- tetragonal NbScTi2 [P4/mmm], (111) slab: ML-r2SCAN surface formation energy 1.68 J/m^2